Calculated results with some random noise added

The C-Li pair (C_{O}–Li_{i}) in quartz (silicon dioxide) (space group P3_221) was studied in approximate HSE (remark: C_O–Li_i(+1) is lower with its parts further apart), where its E(+1/0) - E_VBM equals 2.64 eV.